According to ML-DFT-HSE06, Cs2Cu3CoF12 in C2/m has an estimated bandgap energy of 0.03 eV.

According to ML-DFT-HSE06, Fe<sub>6</sub>TeSe<sub>5</sub> in C2/m has an estimated bandgap energy of 0.97 eV.

According to ML-DFT-HSE06, NaGeSi<sub>2</sub>BO<sub>8</sub> in P-1 has an estimated bandgap energy of 6.55 eV.

At the ML-G0W0 with spin-orbit coupling level, Sc<sub>2</sub>Ca<sub>3</sub>O<sub>6</sub> in Pmc2<sub>1</sub> shows an estimated bandgap energy of 5.97 eV.